Values estimated by a neural network for known or invented materials:

compound; symmetry; case; theory; work function [eV]
Au₄Sn₃Zn₈Ti; No. 65; (131) slab; ML-r2SCAN+rVV10; 4.44
BaSb; No. 63; (001) slab; ML-r²SCAN; 3.03
Pt₂Ca₃P₃; No. 63; (010) slab; ML-r²SCAN; 3.18
Ga₃Li₈C₁₈; No. 156; (11-20) slab; ML-r²SCAN; 3.61
PtCo₄V; No. 191; (21-31) slab; ML-r²SCAN; 4.73
Cu₃Te₈; No. 148; (01-12) slab; ML-r2SCAN+rVV10; 4.87
SiYSe; No. 129; (201) slab; ML-r²SCAN; 3.98
Ba5LaNi5; C2/m; (001) surface; ML-r²SCAN; 2.56
SrPtIn6; P4/mmm; (102) surface; ML-r2SCAN+rVV10; 4.05
LaPdHf2; Cmcm; (170) surface; ML-r²SCAN; 3.17
Sc5Al2B8W2C3; Amm2; (120) surface; ML-r²SCAN; 3.98
CoLaCa; No. 63; (010) slab; ML-r²SCAN; 2.81